Values estimated by a neural network for real and hypothetical materials.

rhombohedral MoSi2Be in #166 by ML-r2SCAN => predicted energy gap 0.0 eV
tetragonal PrSF in #129 by ML-r2SCAN => hole effective mass mp* 0.8 mₑ
Mg3Se2S in P63/mmc by ML-r2SCAN => direction-averaged coefficient of linear thermal expansion (CLTE) at 300 K 16 ppm/K
CuBiP2S6 homobilayer (parent space group 148) by ML-r2SCAN+rVV10 (remark: this method failed a lab check) => work of separation W_sep 0.27 J/m2
a-(Al2O3)0.59(La2O3)0.41 by ML-r2SCAN+rVV10 (remark: a learned potential made the glass) => ρ 4.7 g/cm^3
rhombohedral MoIn6O12 in #148 by ML-r2SCAN => isotope-pure κph at T = 300 K, averaged over directions (BTE, r2SCAN) 2.3 W/(m K)
amorphous Ti69Al17As14 oxide by an ML model of a learned potential => ρ 4.0 g/cm^3
orthorhombic YSi2N3 in #32, Y on the Si site by ML-HSE06 (remark: further charges may be stable) => E(0/-) - E_VBM 0.6 eV
tetragonal Pt5ScSb(113) slab in #123 by ML-r2SCAN => surface formation energy 1.6 J/m2
cubic AlHfAu2(110) slab in #225 by ML-PBEsol => surface formation energy 1.4 J/m2
rhombohedral La2B4WO12 in #148 by ML-r2SCAN => modulus of elasticity in shear 36 GPa
NiAs/GaSb(110) by ML-r2SCAN => interface energy 0.7 J/m2
hexagonal InLuO3 in #194 by ML-r2SCAN => conduction-band effective mass 0.3 mₑ
Cs2RbBi2Ta3O12 in P-42m by ML-r2SCAN+rVV10 => conduction-band effective mass 0.6 mₑ
orthorhombic CoTaSi in #62 by ML-r2SCAN => intrinsic resistivity at 300 K 47 μΩ cm
Rh3Y/a-SiO2 by ML-r2SCAN (remark: a learned potential made the glass) => work per unit area to separate the interface without relaxation 1.6 J/m2